Estimated by a model fitted to DFT

The C_O-Mg_Sc pair in cubic Sc2O3 was studied in estimated HSE06, where its energy released by the reaction C_O(-1) + Mg_Sc(-1) → C_O–Mg_Sc(-2) equals -0.34 eV.
Within ML-estimated HSE06, a complex of substitutional C on the N sublattice and substitutional Sr on the Ga sublattice in wurtzite GaN (space group P63mc) is found to have a binding energy, neutral complex from neutral partners of 0.84 eV.
A Be atom occupying a Hf site next to Nb replacing a Hf atom in polar orthorhombic HfO2 was studied in ML-estimated HSE06, where its binding energy for E_F pinned at the host's own trapped hole's level equals 0.37 eV.
Within estimated HSE06, the Fe interstitial adjacent to an interstitial Si atom in diamond cubic Si (space group Fd-3m) is found to have a defect-pair binding energy for Fe_i(+1) + Si_i(0) → Fe_i–Si_i(+1) of 1.25 eV.
Be on Ga's site next to interstitial O in monoclinic Ga2O3 was studied in ML-estimated HSE06, where its binding energy (attraction positive) for Be_Ga(+1) + O_i(+1) → Be_Ga–O_i(+2) equals 1.12 eV.
Within ML-estimated HSE06, P on Si's site next to a vacancy of C in beta-SiC is found to have a binding energy of the +3 complex of -0.74 eV.
An interstitial Fe atom and one Si atom in place of a host Mo atom side by side in bulk 2H-MoS2 was studied in ML-HSE06, where its binding energy with the Fermi level at mid-gap equals 1.93 eV.
Within ML-HSE06, the Ba_Si-Li_Si pair in β-Si3N4 (space group P63/m) is found to have a binding energy (positive if they attract) (Ba_Si(0) + Li_Si(-1) → Ba_Si–Li_Si(-1)) of 2.89 eV.
The Sc_C-F_i complex in diamond was studied in surrogate HSE06, where its charge-neutral pair binding energy equals 3.83 eV.
Within ML-predicted HSE06, Sc on Al's site next to Y on Al's site in wurtzite AlN (space group P63mc) is found to have an equilibrium binding energy at the conduction band's bottom of 0.06 eV.
Within surrogate HSE06, the nearest-neighbour pair of Na substituting for Al and the Ca_Al substitutional defect in α-Al2O3 is found to have a neutral binding energy of 1.27 eV.
Nb on W's site next to interstitial Li in bulk 2H-WSe2 was studied in ML-HSE06, where its pair binding energy for a Fermi level at mid-gap equals 0.4 eV.
Within ML-HSE06, Cd replacing a Hf atom beside substitutional Ag on the Hf sublattice in HfZrO4 (space group Pc) (an ordered alloy) is found to have a charge-conserving binding energy for Ag_Hf(-1) + Cd_Hf(0) → Ag_Hf–Cd_Hf(-1) of 0.8 eV.
Within ML-estimated HSE06, one N atom in place of a host As atom adjacent to Y at a site normally held by Ga in zinc-blende GaAs is found to have an equilibrium binding energy at the valence band's top of 0.69 eV.
A Mg_In substitution paired with Se replacing an O atom in bixbyite In2O3 was studied in ML-predicted HSE06, where its charge-conserving binding energy for Mg_In(-1) + Se_O(+2) → Mg_In–Se_O(+1) equals 1.53 eV.
Within ML-predicted HSE06, a Sn_B substitution beside an As atom occupying a B site in cubic BAs (space group F-43m) is found to have a binding energy for As_B(+1) + Sn_B(+1) → As_B–Sn_B(+2) of -0.5 eV.